Machine-learning estimates, not calculations

Task: estimate the estimated r2SCAN result for the Se_N–V_N complex in charge state 0 in Si3N4 (β-phase).
Answer: diffusion barrier 5.18 eV

Q: What does ML-HSE06 give for Na substituting for Hf paired with a K interstitial in monoclinic HfO2?
A: The binding energy (positive if they attract) (Na_Hf(-3) + K_i(+1) → Na_Hf–K_i(-2)) is 1.5 eV.

Q: What does ML-estimated HSE06 give for the Ga_C-Si_i complex in 3C-SiC?
A: The energy lowering upon pairing, Ga_C(0) + Si_i(+2) → Ga_C–Si_i(+2) is 1.36 eV.

Q: What does estimated HSE06 give for the Co_i-Cu_i complex in monoclinic ZrO2?
A: The binding energy for E_F pinned at mid-gap is 0.12 eV.

Task: estimate the estimated HSE06 result for the first-neighbour pair formed by the Ga_i defect and F occupying one Sb site in zinc-blende GaSb.
Answer: binding energy (positive if they attract) (Fermi level at mid-gap) 2.02 eV

Q: What does surrogate HSE06 give for the first-neighbour pair formed by one Be atom in place of a host Ga atom and the Se-on-O substitution in β-Ga2O3 (C2/m) (remark: shallow levels aren't counted)?
A: The transition level for +3/+1 relative to the VBM is 1.49 eV.

Task: estimate the surrogate HSE06 result for substitutional K on the In site next to Y substituting for Ga in crystalline InGaZnO4, with Ga and Zn ordered in rows (remark: shallow levels aren't counted).
Answer: position of the +1/0 level above the VBM 0.28 eV

Task: estimate the ML-predicted HSE06 result for the nearest-neighbour configuration of Se substituting for As and interstitial Li in zinc-blende GaAs.
Answer: binding energy with pair and constituents neutral -0.12 eV